{"compound": "AgIn₂Se", "space_group": "Cmc2₁", "method": "ML-r²SCAN+rVV10", "lowest plasmon frequency [eV]": 11.9}
{"compound": "Y₅As₄S", "space_group": "Immm", "method": "ML-r²SCAN+rVV10", "lowest plasmon frequency [eV]": 1.3}
{"compound": "SnZnRh₂", "space_group": "P4/mmm", "method": "ML-r²SCAN", "lowest plasmon frequency [eV]": 17.3}
{"compound": "Ba₂RhSn₃", "space_group": "Pmm2", "method": "ML-r²SCAN", "lowest plasmon frequency [eV]": 10.7}
{"compound": "Sr2Ce5Sn12Sb8As", "space_group": "Pmmm", "method": "ML-r²SCAN+rVV10", "lowest plasmon frequency [eV]": 13.7}
{"compound": "BaYNi₄", "space_group": "Immm", "method": "ML-r²SCAN", "lowest plasmon frequency [eV]": 9.3}
{"compound": "YIn₆Bi", "space_group": "I4/mcm", "method": "ML-r²SCAN", "lowest plasmon frequency [eV]": 11.7}
{"compound": "Sc₂BIn", "space_group": "P4/mmm", "method": "ML-r²SCAN", "lowest plasmon frequency [eV]": 13.5}